Machine-learning estimates, not calculations

When Ag2MoO4(110) with a TiSe2(0001) overlayer is calculated with estimated r2SCAN+rVV10 (remark: this method failed a lab check: work of separation), the W_sep is 0.5 J/m2.
When BaAu2O4(110) with a Ta2Si(112) overlayer is calculated with estimated r2SCAN+rVV10 (remark: this method failed a lab check: work of separation), the W_sep is 4.48 J/m2.
We ran estimated r2SCAN+rVV10 on P63/mmc Co(0001) on Im-3m Na(111) and found that its W_sep is 1.47 J/m2.
When Fm-3m ScS(100) on P4/mbm RbAlF4(001) is calculated with estimated r2SCAN+rVV10 (remark: this method failed a lab check: work of separation), the W_sep is 0.11 J/m2.
When MgSe(100) with a Ni3S2(10-11) overlayer is calculated with estimated r2SCAN+rVV10 (remark: this method failed a lab check: work of separation), the W_sep is 1.01 J/m2.
When Ag(111) with a Ru2B3(10-11) overlayer is calculated with estimated r2SCAN+rVV10, the W_sep is 2.71 J/m2.
We ran estimated r2SCAN+rVV10 on HfTe5(010) with a VB2(10-11) overlayer and found that its W_sep is 0.65 J/m2.
We ran estimated r2SCAN+rVV10 on Sb2Te3(0001) with a NdGa2(10-11) overlayer (remark: this method failed a lab check: work of separation) and found that its W_sep is 0.88 J/m2.
We ran estimated r2SCAN+rVV10 on Pnma Pt2Ge3(001) on P6/mmm NbB2(11-20) and found that its W_sep is 2.79 J/m2.
When V3B2(100) with an YPt2(110) overlayer is calculated with estimated r2SCAN+rVV10, the W_sep is 4.31 J/m2.
We ran estimated r2SCAN+rVV10 on LuVO4(100) with an IrO2(100) overlayer (remark: this method failed a lab check: work of separation) and found that its W_sep is 1.01 J/m2.
We ran estimated r2SCAN+rVV10 on GaAs(110) with a ScPd3(111) overlayer (remark: this method failed a lab check: work of separation) and found that its W_sep is 1.94 J/m2.
When Mo(110)/NaF(110) (rock salt structure) is calculated with estimated r2SCAN+rVV10 (remark: this method failed a lab check: a work of adhesion's change between two substrates), the W_sep is 0.63 J/m2.
We ran estimated r2SCAN+rVV10 on TiC(100) with a LaRu2(110) overlayer and found that its W_sep is 3.15 J/m2.
When RbO(001) with an Ag2SeO4(001) overlayer is calculated with estimated r2SCAN+rVV10, the W_sep is 0.5 J/m2.
When AgMg(110)/AlF3(11−20) (rhombohedral trifluoride structure) is calculated with estimated r2SCAN+rVV10 (remark: this method failed a lab check: a work of adhesion's change between two substrates), the W_sep is 0.46 J/m2.